Predictions of a model fitted to DFT for real and hypothetical materials.

At the ML-r2SCAN+rVV10 with HSE06 band edges level, the BP (110)/Nb₂O₅ (001) interface shows a valence offset (film less substrate) of 3.0 eV. At the ML-r2SCAN+rVV10 with HSE06 band edges level, the AlF₃ (112̄0)/monoclinic HfO₂ (101̄) interface shows a valence offset (film less substrate) of -4.0 eV. According to ML-r2SCAN+rVV10 with HSE06 band edges, the Cu₂WS₄ (001)/PoO₂ (111) interface has a valence offset (film less substrate) of 0.2 eV. At the ML-r2SCAN+rVV10 with HSE06 band edges level, the Sr₃Sn₂O₇ (100)/SnSb₂Te₄ (0001) interface shows a valence offset (film less substrate) of -1.2 eV. At the ML-r2SCAN+rVV10 with HSE06 band edges level, the BeSiN₂ (010)/Ca₄P₂O (001) interface shows a valence offset (film less substrate) of -2.0 eV. According to ML-r2SCAN+rVV10 with HSE06 band edges, Fm-3m LiF(100) on R-3m CdCN2(01-12) has a valence offset (film less substrate) of -4.0 eV. According to ML-r2SCAN+rVV10 with HSE06 band edges, Fm-3m PbSe(100) on P63/mmc MoS2(0001) has a valence offset (film less substrate) of 1.0 eV. At the ML-r2SCAN+rVV10 with HSE06 band edges level, the FeSi (100)/LiTaO₃ (112̄0) interface shows a valence offset (film less substrate) of 3.4 eV. According to ML-r2SCAN+rVV10 with HSE06 band edges, the RbErS₂ (0001)/AlInAs₂ (100) [zincblende (110)] interface (remark: 4f levels left out) has a valence offset (film less substrate) of 0.9 eV. According to ML-r2SCAN+rVV10 with HSE06 band edges, Ia-3 Pr2O3(100) on I4/mmm K2HgO2(001) (remark: 4f levels left out) has a valence offset (film less substrate) of -0.1 eV. At the ML-r2SCAN+rVV10 with HSE06 band edges level, the Nb₂O₅ (100)/SnO₂ (110) interface shows a valence offset (film less substrate) of 0.1 eV. According to ML-r2SCAN+rVV10 with HSE06 band edges, I-42d CuGaS2(110) on P63/mmc MgMoN2(10-12) has a valence offset (film less substrate) of -0.9 eV. At the ML-r2SCAN+rVV10 with HSE06 band edges level, the Ag₃PO₄ (100)/trigonal SiO₂ (011̄1) interface shows a valence offset (film less substrate) of 2.3 eV. According to ML-r2SCAN+rVV10 with HSE06 band edges, Pnma CaSc2O4(001) on F-43m GaN(100), fit 2 has a valence offset (film less substrate) of -1.3 eV. At the ML-r2SCAN+rVV10 with HSE06 band edges level, the BiI₃ (0001)/CaF₂ (111) interface shows a valence offset (film less substrate) of 2.9 eV. According to ML-r2SCAN+rVV10 with HSE06 band edges, the cubic C (111)/Hf₂N₂S (0001) interface has a valence offset (film less substrate) of 0.1 eV. According to ML-r2SCAN+rVV10 with HSE06 band edges, the Sb₂TeSe₂ (0001)/Ta₃N₅ (001) interface has a valence offset (film less substrate) of -0.1 eV. At the ML-r2SCAN+rVV10 with HSE06 band edges level, Fm-3m SrO(100) on P2/c ScTaO4(110) shows a valence offset (film less substrate) of 1.2 eV. According to ML-r2SCAN+rVV10 with HSE06 band edges, Pnma La2TiO5(001) on C2/m ZnV2O6(10-1) has a valence offset (film less substrate) of 0.3 eV. According to ML-r2SCAN+rVV10 with HSE06 band edges, the InP (110)/MnO₂ (101) interface has a valence offset (film less substrate) of 0.9 eV. According to ML-r2SCAN+rVV10 with HSE06 band edges, Fm-3m LiCl(100) on P212121 SrGeO3(001) has a valence offset (film less substrate) of 0.1 eV. According to ML-r2SCAN+rVV10 with HSE06 band edges, the Ag₂GeS₃ (010)/ScNbO₄ (010) interface has a valence offset (film less substrate) of 2.7 eV. According to ML-r2SCAN+rVV10 with HSE06 band edges, the WS₂ (0001)/SrSb₂O₆ (112̄0) interface has a valence offset (film less substrate) of 3.3 eV. According to ML-r2SCAN+rVV10 with HSE06 band edges, the YN (100)/Si (111) interface has a valence offset (film less substrate) of -0.6 eV.